formula  symmetry  functional  estimated E_gap [eV]
Ag2Se  Fm-3m  ML-DFT-HSE06  0.11